Machine-learning estimates, not calculations

Q: What does ML-predicted hybrid DFT (HSE06) give for the complex formed by a Ca substitutional on Hf and an interstitial N atom in monoclinic HfO2 in P2_1/c?
A: The binding energy (positive = bound) for Ca_{Hf} (q = -2) + N_{i} (q = -3) -> (Ca_{Hf}-N_{i}) (q = -5) is -0.92 eV.